Estimates, from a fitted model

# ML-estimated total thermal conductivity [W/(m K)]; ML-estimated modulus of rigidity [GPa]; ML-estimated melting point [K]; ML-estimated bulk modulus [GPa]; ML-estimated atomic volume [Å³]
CsAg2Cl3 = 0.194 5.6 600 15.8 29
Sr0.15Ca0.85F2 (Fm-3m, No. 225) = 4.76 40.2 1549 80 14.0
Ce0.7La0.3O1.926 = 6.8 75 2666 177 14.0
BaCr2Sb3Te10Tl3 = 0.497 15.8 952 30.0 32
Ga2NiSe4 = 3.68 20.7 1215 39.1 22
HfSe0.2S1.8 = 4.41 27.3 1692 40.7 23
WSe1.68Te0.32 = 14.6 34.4 1586 49.8 21
Ba5Bi3 = 0.88 15.3 1535 28.9 44
CeRbSe = 2.14 14.0 1505 26.0 36
AlCa3P3 = 2.54 35.2 1700 57 23
ZrAs2Pd4 = 5.4 36.7 1428 147 16.0
Al4Ba6MgP10Sn = 1.18 28.8 1564 49.3 27
Cd0.94Be0.06Te = 2.44 14.9 1239 42.9 33
Hf0.47Nb0.53N = 24.1 172 2957 290 10.9
ZrBr0.2Cl2.67 = 1.91 10.5 806 18.1 27
Ga5O12Sb3 = 3.48 40.0 1283 75 13.4